ML estimates for materials that may not exist (not simulated directly).

When a-Ge25Sn19Te56 is calculated with ML-r2SCAN+rVV10 (remark: a learned potential made the glass), the mass density ρm is 5.74 g/cm^3. When a GaSb(110)/CaCrO4(101) stack is calculated with ML-r2SCAN+rVV10 (remark: this method failed a lab check), the ideal work of separation is 0.38 J m-2. When Pb3Se2S3Br2O3 (C2/c) is calculated with ML-r2SCAN meta-GGA, the static dielectric constant κ is 28.4. When InK3F6 (R-3c) is calculated with ML-HSE06 hybrid DFT, the high-frequency relative permittivity is 1.91. We ran ML-r2SCAN+rVV10 on a-ZrO1.333N0.444 (remark: a learned potential made the glass) and found that its ΔE_form is -3.13 eV/atom. We ran ML-r2SCAN meta-GGA on TaIr3 on a CdSe(0001) substrate and found that its specific interfacial energy is 1.54 J m-2. We ran ML-r2SCAN meta-GGA on LiK10CsF12 (P-1) and found that its mh* is 14.1 m_e. We ran ML-r2SCAN meta-GGA on SnTi8Si15O48 (P1) and found that its enthalpy of formation is -3.04 eV/atom. When the Xe(110)/PbZrO3(001) heterojunction is calculated with ML-r2SCAN+rVV10 with HSE06 band edges, the ΔEv (Xe relative to PbZrO3) is -2.44 eV. When RbBiNb4O12 (R3) is calculated with ML-HSE06 hybrid DFT, the high-frequency relative permittivity is 4.98. We ran ML-HSE06 + spin-orbit coupling on the interface of Hg0.3125Zn0.4375Cd0.25S with CdS, coherently strained to (110)-oriented Ge (remark: this method failed a lab check) and found that its ΔEv (Hg0.3125Zn0.4375Cd0.25S relative to CdS) is 0.12 eV. When NaSrTeF (P-1) is calculated with ML-r2SCAN meta-GGA, the static dielectric constant κ is 9.8.